Machine-learning estimates, not calculations

ML-estimated HSE06 predicts that a vacancy of N next to interstitial Li in wurtzite AlN (P63mc) (remark: shallow levels aren't counted) has a (+2/+1) thermodynamic transition level above the valence band edge of 3.18 eV.
ML-predicted r2SCAN predicts that Hf migration by the vacancy mechanism in Ge (Fd-3m) (diamond-cubic, on Ge's site, paired with a vacancy of Ge, charge +1) has a migration barrier of 1.89 eV.
estimated HSE06 gives a beryllium–fluorine defect pair (Be_Ga–Fᵢ) in zinc-blende gallium monophosphide a complex binding energy for Be_Ga′ + Fᵢ• -> (Be_Ga-Fᵢ)× (positive if bound) of 1.01 eV.
ML-r2SCAN gives migration of the tin interstitial in zirconium(IV) silicate (I4₁/amd, No. 141) (zircon-type, net charge 0) a migration barrier of 0.49 eV.
ML-HSE06 gives a beryllium–potassium defect pair (Be_Ce–Kᵢ) in ceria (ceric oxide) (Fm3̄m, No. 225) a complex binding energy for neutral pair from neutral constituents (positive if bound) of 3.4 eV.
surrogate HSE06 gives interstitial F next to interstitial Ni in 4H-SiC (P63mc) a complex binding energy for E_F at the CBM (positive if bound) of 0.34 eV.
ML-estimated HSE06 gives a carbon–vacancy defect pair (C_La–V_O) in hexagonal lanthanum sesquioxide a complex binding energy for C_La′ + V_O× -> (C_La-V_O)′ (positive if bound) of 1.6 eV.
surrogate r2SCAN gives migration of the sulfur interstitial in zirconium(IV) oxide (P4₂/nmc, No. 137) (tetragonal, doubly positive) a migration barrier of 1.36 eV.
ML-estimated HSE06 gives Cl on O's site next to a vacancy of O in MgO (Fm-3m) a complex binding energy for Cl_O• + V_O•• -> (Cl_O-V_O)••• (positive if bound) of -0.51 eV.
ML-predicted HSE06 gives a manganese–nickel defect pair (Mnᵢ–Niᵢ) in c-elemental silicon a complex binding energy for Mnᵢ• + Niᵢ× -> (Mnᵢ-Niᵢ)• (positive if bound) of 0.32 eV.
estimated r2SCAN predicts that O migration by the vacancy mechanism in Ta (Im-3m) (bcc, on Ta's site, paired with a vacancy of Ta) has a migration barrier of 1.24 eV.
ML-r2SCAN gives migration of the manganese interstitial in hafnium(IV) silicate (I4₁/amd, No. 141) (zircon-type, singly positive) a migration barrier of 0.59 eV.
ML-predicted r2SCAN gives migration of the nickel interstitial in yttrium sesquioxide (Ia3̄, No. 206) (bixbyite, singly positive) a migration barrier of 0.88 eV.
estimated HSE06 gives a lanthanum–rhenium defect pair (La_Sc–Re_Sc) in bixbyite scandium sesquioxide a complex binding energy for neutral pair from neutral constituents (positive if bound) of 0.32 eV.
ML-estimated HSE06 gives a carbon–tungsten defect pair (C_Al–W_Al) in sapphire (aluminum(III) oxide) a complex binding energy for C_Al× + W_Al• -> (C_Al-W_Al)• (positive if bound) of 1.58 eV.
ML-r2SCAN gives Br migration by the interstitial mechanism in YF3 (Pnma) (orthorhombic, charge +3) a migration barrier of 1.59 eV.
ML-r2SCAN gives migration of the gold interstitial in zinc monoselenide (F4̄3m, No. 216) (zinc-blende, singly negative) a migration barrier of 0.85 eV.
ML-predicted HSE06 gives a lanthanum atom occupying a hafnium lattice site complexed with the vanadium interstitial in ferroelectric orthorhombic hafnium(IV) oxide a complex binding energy for La_Hf′ + vanadiumᵢ′′′ -> (La_Hf-vanadiumᵢ)′′′′ (positive if bound) of 0.09 eV.
surrogate HSE06 predicts that Hf on Si's site next to Nb on Si's site in Si2N2O (Cmc21) has a complex binding energy for Hf_Si× + Nb_Si′ -> (Hf_Si-Nb_Si)′ (positive if bound) of 0.5 eV.
estimated HSE06 predicts that a fluorine–sodium defect pair (F_O–Naᵢ) in quartz (silicon(IV) oxide) (P3₂21, No. 154) has a complex binding energy for E_F at the CBM (positive if bound) of 0.1 eV.
ML-estimated HSE06 predicts that Ge on Mo's site next to Ti on Mo's site in 2H-MoS2 (P63/mmc) (remark: shallow levels aren't counted) has a (-1/-2) thermodynamic transition level above the valence band edge of 0.53 eV.
ML-estimated HSE06 predicts that a vacancy–manganese defect pair (V_N–Mnᵢ) in wurtzite gallium mononitride (P6₃mc, No. 186) has a complex binding energy for V_N• + Mnᵢ× -> (V_N-Mnᵢ)• (positive if bound) of 1.52 eV.
ML-predicted HSE06 predicts that Ta migration by the interstitial mechanism in ZnTe (F-43m) (zinc-blende, charge 0) has a migration barrier of 1.4 eV.
surrogate HSE06 predicts that Na on B's site next to a vacancy of As in cubic BAs (F-43m) has a complex binding energy for Na_B× + V_As• -> (Na_B-V_As)• (positive if bound) of 2.86 eV.